Surrogate-model predictions

Within surrogate r2SCAN+rVV10, hexagonal Co(0001) with a Ti2GaC(0001) overlayer is found to have a work of separation of 5.07 J/m².
Within surrogate r2SCAN+rVV10, TaN(11-20) (P-62m) with a FeAl3Si2(100) overlayer is found to have a work of separation of 2.11 J/m².
the CaWO4(112)–Na(110) interface was studied in surrogate r2SCAN+rVV10 (remark: this method failed a lab check: a work of adhesion's change between two substrates), where its work of separation equals 0.65 J/m².
Within surrogate r2SCAN+rVV10, MgSe(100) with a Cu2CdSnTe4(001) overlayer is found to have a work of separation of 0.35 J/m².
Within surrogate r2SCAN+rVV10, Fddd TiGe2(010) on P63mc GaN(11-20) (remark: this method failed a lab check: work of separation) is found to have a work of separation of 1.57 J/m².
Within surrogate r2SCAN+rVV10, Im-3m Na(110) on Fm-3m TbAs(100) is found to have a work of separation of 0.86 J/m².
AgScO2(0001) with an Au(111) overlayer was studied in surrogate r2SCAN+rVV10 (remark: this method failed a lab check: work of separation), where its work of separation equals 1.62 J/m².
Within surrogate r2SCAN+rVV10, Cu2CdGeSe4(103) with a Pd3Sn(110) overlayer (remark: this method failed a lab check: work of separation) is found to have a work of separation of 1.53 J/m².
Ni2B(110) with a Sn(101) overlayer was studied in surrogate r2SCAN+rVV10, where its work of separation equals 3.34 J/m².
F-43m GaP(110) on Fm-3m KBr(110) was studied in surrogate r2SCAN+rVV10, where its work of separation equals 0.3 J/m².
hexagonal ZnS(0001)B with a Re(0001) overlayer was studied in surrogate r2SCAN+rVV10 (remark: this method failed a lab check: work of separation), where its work of separation equals 2.47 J/m².
Within surrogate r2SCAN+rVV10, YPt2(110) with a LuIr2(100) overlayer is found to have a work of separation of 3.5 J/m².
hexagonal La(0001) with a SrTl(110) overlayer was studied in surrogate r2SCAN+rVV10, where its work of separation equals 1.47 J/m².
Within surrogate r2SCAN+rVV10, the VSi2(11−21)–Sr(001) interface (remark: this method has passed no lab check, and failed one on pairs that react) is found to have a work of separation of 1.58 J/m².
Ni2B(110) with a Pt(111) overlayer was studied in surrogate r2SCAN+rVV10, where its work of separation equals 4.2 J/m².
Cu2SnTe3(010) with an YGe(010) overlayer was studied in surrogate r2SCAN+rVV10, where its work of separation equals 1.35 J/m².